ML estimates.

ML-r²SCAN+rVV10 with HSE06 band edges run on VS2 contact to h-BN monolayer (remark: this method failed a lab check) finished: electron Schottky barrier = 4.0 eV
ML-r²SCAN+U run on Sc4V2O11 (Pna21, #33) finished: effective mass of holes = 9 m_0
ML-DFT-LDA run on Zr3Rh2RuZn3 (20-21) surface (P-6, #174) finished: surface energy = 2.0 J/m^2
ML-HSE06 on a learned potential's paths run on C8H9N3O3 (P21, #4), hydrogen diffusion via vacancies, ion charge: 2, path: the easiest finished: migration barrier Em = 0.7 eV
ML-r2SCAN meta-GGA run on CaNiGa2 (Cmcm, #63) finished: room-temperature resistivity = 17 μΩ-cm
ML-HSE06 + spin-orbit coupling run on junction between Si1−xGex (x = 0.25) and Al0.6875Ga0.3125As0.4375P0.5625, strained to Si0.71875Ge0.28125 (001) (remark: this method failed a lab check) finished: valence-band edge of Si0.75Ge0.25 above that of Al0.6875Ga0.3125As0.4375P0.5625 = 0.5 eV
ML-r²SCAN+rVV10 run on TiN(001) on top of Si-terminated CoSi(111) (remark: this method failed a lab check) finished: interfacial cleavage energy = 2.3 J/m^2
ML-r²SCAN with HSE06 band edges run on double perovskite Sr2YTaO6, tungsten at the tantalum position (W_Ta) (remark: further charges may be stable) finished: (0/−1) thermodynamic transition level above the valence band edge = 4.6 eV